Task: estimate the ML-r2SCAN result for RuNPt2 in P4/mmm.
Answer: reflectance (550 nm) 67 %

Q: What does ML-r2SCAN give for Ag$_{2}$CuSi$_{5}$ in I4/mmm?
A: The reflectance (550 nm) is 61 %.

Q: What does ML-r2SCAN give for MgAlCu4Rh10 in I4/mmm?
A: The reflectance (550 nm) is 70 %.

Task: estimate the ML-r2SCAN result for Al$_{2}$Au$_{4}$Sr in I4/mmm.
Answer: reflectance (550 nm) 65 %

Task: estimate the ML-r2SCAN result for La6C2OSe3 in C2/m.
Answer: reflectance (550 nm) 23 %

Q: What does ML-r2SCAN give for GaInPd$_{4}$ in C2/c?
A: The reflectance (550 nm) is 56 %.

Task: estimate the ML-r2SCAN result for B$_{4}$Mn$_{3}$Pd in Pmm2.
Answer: reflectance (550 nm) 52 %

Q: What does ML-r²SCAN+rVV10 give for BiCrNi$_{5}$Te$_{4}$ in P-4m2?
A: The reflectance (550 nm) is 46 %.

Task: estimate the ML-r2SCAN result for GeRu$_{6}$Y$_{2}$ in Fm-3m.
Answer: reflectance (550 nm) 59 %

Task: estimate the ML-r2SCAN result for Ca$_{4}$In$_{4}$Pd$_{12}$RhY$_{2}$ in I4/mmm.
Answer: reflectance (550 nm) 52 %

Q: What does ML-r2SCAN give for GaPtTi$_{2}$ in I4/mmm?
A: The reflectance (550 nm) is 50 %.

Task: estimate the ML-r2SCAN result for B$_{18}$Ba$_{5}$ in P4/mmm.
Answer: reflectance (550 nm) 26 %

Q: What does ML-r2SCAN give for As$_{6}$Ca$_{3}$Hf$_{4}$Pd$_{2}$Pt$_{7}$ in R3m?
A: The reflectance (550 nm) is 44 %.

Q: What does ML-r2SCAN give for NiSbSi in Pca2$_{1}$?
A: The reflectance (550 nm) is 61 %.

Q: What does ML-r2SCAN give for Hf$_{3}$In$_{3}$La$_{2}$Pt in P-62m?
A: The reflectance (550 nm) is 53 %.

Q: What does ML-r2SCAN give for Sr3Pd2Ga3 in Cmcm?
A: The reflectance (550 nm) is 58 %.